These calculated values have been blurred a little, so none is exact

InGaZnO4 (P2/m), F_i defect and one Al atom in place of a host Ga atom side by side, an ordered alloy
functional: approximate HSE06
remark: Al_Ga–F_i can rearrange into a lower defect; F_i can rearrange into a lower defect
binding energy (positive if they attract) (Al_Ga(0) + F_i(+2) → Al_Ga–F_i(+2)): -0.09 eV

zinc-blende GaP, one Te atom in place of a host P atom paired with a single Ga vacancy at nearest-neighbour distance
functional: approximate HSE06
remark: v_Ga can rearrange into a lower defect
binding energy (positive if they attract) (Te_P(+1) + v_Ga(-1) → Te_P–v_Ga(0)): 1.53 eV

m-HfO2, Sn_Hf-F_i pair
functional: approximate HSE06
remark: Sn_Hf–F_i(+1) can rearrange into a lower defect; Sn_Hf–F_i(+1) is lower with its parts further apart; Sn_Hf–F_i can rearrange into a lower defect; F_i(+1) can rearrange into a lower defect; F_i can rearrange into a lower defect
equilibrium binding energy at the host's own trapped hole's level: -0.13 eV

CuAu-I ordered InGaAs2 (P-4m2), Ga vacancy paired with a single Sn atom replacing In at nearest-neighbour distance, an ordered alloy
functional: approximate HSE06
remark: Sn_In–v_Ga can rearrange into a lower defect; v_Ga can rearrange into a lower defect
charge-neutral pair binding energy: 1.06 eV

bulk hexagonal BN, N-on-B substitution next to N substituting for B
functional: approximate HSE06
fixed-charge binding energy for N_B(0) + N_B(+1) → N_B–N_B(+1): -0.41 eV

4H-SiC, S_C substitutional defect with interstitial N as its nearest neighbour
functional: approximate HSE06
remark: N_i can rearrange into a lower defect
binding energy (positive if they attract) (between neutral defects): 1.49 eV

wurtzite GaN (P63mc), substitutional magnesium on the gallium sublattice next to interstitial hydrogen
functional: approximate HSE06
neutral complex dissociation energy: 4.13 eV

β-Ga2O3, F_O-V_Ga pair
functional: approximate HSE06
remark: v_Ga can rearrange into a lower defect
pair binding energy (F_O(+1) + v_Ga(-3) → F_O–v_Ga(-2)): 2.26 eV